Estimates for ideal, clean interfaces

P-6m2 MoP(10-11) on Cmc21 Si2N2O(010) / surrogate r2SCAN+rVV10 (remark: this method failed a lab check: work of separation) / work of separation 2.36 J/m²
R-3m RbSmSe2(10-14) on Fm-3m KCl(110) / surrogate r2SCAN+rVV10 / work of separation 0.39 J/m²
Fm-3m VH2(111) on Pm-3n V3Sb(100) / surrogate r2SCAN+rVV10 / work of separation 2.98 J/m²
BaAgSb (101̄0) (P6₃/mmc) with a CoPt (101) (P4/mmm) overlayer / surrogate r2SCAN+rVV10 (remark: this method failed a lab check: work of separation) / work of separation 1.58 J/m²
ZnSnF₆ (011̄2) (R3̄) with a K₃OI (110) (Pm3̄m) overlayer / surrogate r2SCAN+rVV10 / work of separation 0.54 J/m²
CoAl(110) on Mo2C(110) (ζ-Fe2N structure) / surrogate r2SCAN+rVV10 (remark: this method has passed no lab check, and failed one on pairs that react) / work of separation 3.88 J/m²
P4/mmm FeNi(100) on P4/nmm SnO(001) / surrogate r2SCAN+rVV10 (remark: this method failed a lab check: work of separation) / work of separation 1.52 J/m²
Ag (100) (Fm3̄m) with a SrTl (110) (Pm3̄m) overlayer / surrogate r2SCAN+rVV10 / work of separation 1.71 J/m²
Cmcm Pd3S(001) on Ia-3 Y2O3(110) / surrogate r2SCAN+rVV10 (remark: this method failed a lab check: work of separation) / work of separation 1.5 J/m²
Pd (001) deposited on MoB (112) (α-MoB structure) / surrogate r2SCAN+rVV10 (remark: this method has passed no lab check, and failed one on pairs that react) / work of separation 4.12 J/m²
LiPb (112̄0) (R3̄m) with a TaN (101̄0) (P6̄2m) overlayer / surrogate r2SCAN+rVV10 / work of separation 2.49 J/m²
HfSiO₄ (101) (I4₁/amd) with a MoP (0001) (P6̄m2) overlayer / surrogate r2SCAN+rVV10 (remark: this method failed a lab check: work of separation) / work of separation 1.79 J/m²
P42/nmc Nb4O5(100) on F-43m ScAuSn(100) / surrogate r2SCAN+rVV10 (remark: this method failed a lab check: work of separation) / work of separation 2.35 J/m²
Mo₃B₂ (110) (P4/mbm) with a Zr₂InN (0001) (P6₃/mmc) overlayer / surrogate r2SCAN+rVV10 / work of separation 5.38 J/m²
Ta₃AlC₂ (0001) (P6₃/mmc) with an Y₃Ge₄ (001) (Cmcm) overlayer / surrogate r2SCAN+rVV10 / work of separation 3.56 J/m²
ZnTe (110) (F4̄3m) with a Pb₃O₄ (110) (Pbam) overlayer / surrogate r2SCAN+rVV10 / work of separation 0.32 J/m²